Estimates, from a fitted model

# ML-estimated band gap [electron volts]; ML-estimated static dielectric constant; ML-estimated formation enthalpy [eV/atom]; ML-estimated thermal conductivity [W m⁻¹ K⁻¹]
In₄ZnAs₄Se: 0.67, 14.0, -0.39, 5.0
CuC₂N₂: 3.88, 4.10, 0.38, 2.3
Nd2ZrHgO6: 3.56, 23.5, -3.11, 1.9
KGeAs: 0.88, 12.3, -0.41, 2.2
Cs₀.₉₉Rb₀.₀₁Tl₀.₉Cl₃: 2.47, 10.7, -1.53, 0.49
Cd₀.₈Mg₀.₂Sb: 0.56, 26.0, -0.13, 1.4
Sn2SeO: 0.87, 27.9, -0.90, 1.7
TlYO₂: 2.64, 28.1, -2.63, 2.1
Cu₃NbS₃.₈₉Se₀.₁₁: 2.56, 6.2, -0.71, 3.7
K2NaAuCl6: 1.99, 6.7, -1.46, 0.78
Ni0.67Co0.33S2: 0.35, 13.3, -0.46, 4.7
Na₄MgSi₂O₆: 5.97, 7.3, -2.67, 2.2
As₄Ba₂In₂Sr: 0.74, 19.6, -0.96, 0.9
W₂Al₃Lu₃O₁₅: 3.80, 15.6, -3.18, 2.7
BaHo0.2Er0.8CuS3 (Cmcm): 2.35, 13.3, -1.94, 1.2
WLiNa₃O₅: 3.89, 10.7, -2.22, 1.8
Ga₁₂In₂SiO₂₃: 4.77, 11.4, -2.26, 4.6
CeTi₀.₈V₀.₂O₄: 2.84, 30.4, -3.46, 3.7
CaMg2Al7C3N5: 2.83, 16.1, -0.97, 7.5
Mo₂ZnK₂Se₈: 1.51, 10.4, -0.72, 1.0
Li₂BaGeTe₄: 1.20, 12.0, -0.99, 1.1
SeMgP (F-43m, cubic): 1.97, 11.3, -0.93, 4.0
PbTe0.89Se0.11: 0.26, 379, -0.37, 1.5
Co₂B₂Se₂O₃ (I4/mmm, tetragonal): 2.35, 7.7, -1.38, 5.2
V0.03W0.97S2: 2.01, 11.3, -0.88, 80
TbCr₂GaO₆: 2.88, 16.1, -2.77, 3.8
InCuSe1.24S0.76: 1.11, 12.1, -0.55, 3.6
BiTlO₃: 1.95, 39.2, -0.97, 1.2
Mg₀.₆₂Fe₀.₃₈O: 2.88, 12.4, -2.47, 7.8
BeGeAs₂: 1.44, 11.9, -0.21, 37
Al₃LiAs₂Se₂: 2.63, 9.0, -0.90, 9
AgErEuS₃: 2.02, 14.3, -1.86, 1.2